At the ML-HSE06 + SOC level, the interface of InAs1−xPx (x = 0.625) with InAs1−xPx (x = 0.6875) on a (110) InP substrate (remark: this method failed a lab check) shows an electron barrier from the first layer into the second of 0.02 eV. According to ML-HSE06 + SOC, GaSb/InAs0.8125P0.1875 on InAs(110) (remark: this method failed a lab check) has an electron barrier from the first layer into the second of -0.89 eV. At the ML-HSE06 + SOC level, the interface of In0.4375Al0.0625Ga0.5P with AlxGa1−xAs (x = 0.125) on a (001) GaAs substrate (remark: this method failed a lab check) shows an electron barrier from the first layer into the second of -0.17 eV. According to ML-HSE06 + SOC, In0.375Ga0.625As0.375Sb0.625/In0.625Al0.375As0.5Sb0.5 on GaSb(110) (remark: this method failed a lab check) has an electron barrier from the first layer into the second of 0.31 eV. At the ML-HSE06 + SOC level, the interface of AlxGa1−xN (x = 0.5) with In0.25Al0.5625Ga0.1875N on a (0001) In0.0625Ga0.9375N substrate (remark: this method failed a lab check) shows an electron barrier from the first layer into the second of -0.63 eV. At the ML-HSE06 + SOC level, the interface of InxGa1−xSb (x = 0.5) with ZnS1−xTex (x = 0.8125) on a (001) In0.125Al0.875Sb substrate (remark: this method failed a lab check) shows an electron barrier from the first layer into the second of 0.46 eV. According to ML-HSE06 + SOC, the interface of GaAs1−xSbx (x = 0.625) with Al0.25Ga0.75As0.0625Sb0.9375 on a (001) GaSb substrate (remark: this method failed a lab check) has an electron barrier from the first layer into the second of 0.51 eV. At the ML-HSE06 + SOC level, the interface of Zn0.8125Mg0.1875Se0.1875Te0.8125 with InxAl1−xP (x = 0.625) on a (001) GaSb substrate (remark: this method failed a lab check) shows an electron barrier from the first layer into the second of -0.44 eV. According to ML-HSE06 + SOC, the interface of In0.6875Ga0.3125As0.875P0.125 with InxAl1−xP (x = 0.1875) on a (001) AlAs0.4375Sb0.5625 substrate (remark: this method failed a lab check) has an electron barrier from the first layer into the second of 0.50 eV. At the ML-HSE06 + SOC level, the interface of In0.375Ga0.625As0.3125Sb0.6875 with InAs1−xPx (x = 0.5625) on a (001) InP substrate (remark: this method failed a lab check) shows an electron barrier from the first layer into the second of -0.33 eV. According to ML-HSE06 + SOC, Ge/Si0.96875Ge0.03125 on Si0.25Ge0.75(001) (remark: this method failed a lab check) has an electron barrier from the first layer into the second of -0.71 eV. At the ML-HSE06 + SOC level, the interface of In0.9375Al0.0625As0.9375Sb0.0625 with In0.875Al0.125As0.8125Sb0.1875 on a (110) GaSb substrate (remark: this method failed a lab check) shows an electron barrier from the first layer into the second of 0.14 eV. At the ML-HSE06 + SOC level, the interface of Hg0.0625Zn0.625Cd0.3125S with MgS on a (001) In0.5Ga0.5P substrate (remark: this method failed a lab check) shows an electron barrier from the first layer into the second of 1.02 eV. According to ML-HSE06 + SOC, the interface of In0.1875Ga0.8125As0.75P0.25 with InxAl1−xP (x = 0.5) on a (001) In0.82Al0.18As substrate (remark: this method failed a lab check) has an electron barrier from the first layer into the second of 0.47 eV. At the ML-HSE06 + SOC level, the interface of AlxGa1−xSb (x = 0.125) with In0.875Ga0.125As0.3125P0.6875 on a (001) GaSb substrate (remark: this method failed a lab check) shows an electron barrier from the first layer into the second of -0.67 eV. At the ML-HSE06 + SOC level, the interface of InxGa1−xAs (x = 0.5) with InxGa1−xAs (x = 0.75) on a (001) InP substrate (remark: this method failed a lab check) shows an electron barrier from the first layer into the second of -0.14 eV. According to ML-HSE06 + SOC, the interface of In0.125Al0.875As0.6875P0.3125 with Si1−xGex (x = 0.09375) on a (001) Si substrate (remark: this method failed a lab check) has an electron barrier from the first layer into the second of -0.10 eV. At the ML-HSE06 + SOC level, In0.1875Al0.8125As/GaAs0.125Sb0.875 on InP0.8125Sb0.1875(001) (remark: this method failed a lab check) shows an electron barrier from the first layer into the second of -0.03 eV. According to ML-HSE06 + SOC, the interface of AlxGa1−xSb (x = 0.875) with InxAl1−xAs (x = 0.5625) on a (110) GaAs0.1Sb0.9 substrate (remark: this method failed a lab check) has an electron barrier from the first layer into the second of -0.86 eV. According to ML-HSE06 + SOC, the interface of ZnxMg1−xSe (x = 0.8125) with GaAs1−xSbx (x = 0.5) on a (001) GaAs substrate (remark: this method failed a lab check) has an electron barrier from the first layer into the second of 0.06 eV. According to ML-HSE06 + SOC, the interface of In0.5Al0.5As0.625P0.375 with InxAl1−xP (x = 0.625) on a (001) In0.25Al0.75As substrate (remark: this method failed a lab check) has an electron barrier from the first layer into the second of 0.07 eV. At the ML-HSE06 + SOC level, the interface of In0.625Al0.1875Ga0.1875As with In0.5Al0.5As0.375P0.625 on a (001) InP substrate (remark: this method failed a lab check) shows an electron barrier from the first layer into the second of 0.61 eV. At the ML-HSE06 + SOC level, AlP/In0.125Ga0.875P on GaAs(110) (remark: this method failed a lab check) shows an electron barrier from the first layer into the second of 0.35 eV. At the ML-HSE06 + SOC level, the interface of In0.3125Al0.6875As0.625P0.375 with AlAs on a (001) GaAs substrate (remark: this method failed a lab check) shows an electron barrier from the first layer into the second of -0.05 eV. According to ML-HSE06 + SOC, In0.0625Ga0.9375As0.625Sb0.375/Cd0.4375Mg0.5625S on InP(001) (remark: this method failed a lab check) has an electron barrier from the first layer into the second of 0.23 eV. At the ML-HSE06 + SOC level, the interface of HgxCd1−xTe (x = 0.4375) with MgTe on a (001) AlP0.6875Sb0.3125 substrate (remark: this method failed a lab check) shows an electron barrier from the first layer into the second of 0.99 eV. At the ML-HSE06 + SOC level, the interface of InxGa1−xAs (x = 0.6875) with InxAl1−xP (x = 0.5625) on a (110) InP substrate (remark: this method failed a lab check) shows an electron barrier from the first layer into the second of 0.72 eV. According to ML-HSE06 + SOC, the interface of GaAs with Si1−xGex (x = 0.96875) on a (001) Zn0.125Cd0.875Se substrate (remark: this method failed a lab check) has an electron barrier from the first layer into the second of -0.08 eV. At the ML-HSE06 + SOC level, GaP0.1875Sb0.8125/GaAs0.9375P0.0625 on In0.3125Al0.6875P(001) (remark: this method failed a lab check) shows an electron barrier from the first layer into the second of -0.06 eV. At the ML-HSE06 + SOC level, the interface of ZnxCd1−xTe (x = 0.75) with In0.75Al0.25As0.25P0.75 on a (110) GaAs substrate (remark: this method failed a lab check) shows an electron barrier from the first layer into the second of -0.20 eV. At the ML-HSE06 + SOC level, the interface of In0.125Al0.4375Ga0.4375As with In0.6875Al0.0625Ga0.25As0.375P0.625 on a (001) GaAs substrate (remark: this method failed a lab check) shows an electron barrier from the first layer into the second of -0.44 eV. According to ML-HSE06 + SOC, the interface of HgxZn1−xTe (x = 0.0625) with InAs1−xSbx (x = 0.125) on a (001) GaSb substrate (remark: this method failed a lab check) has an electron barrier from the first layer into the second of -1.44 eV.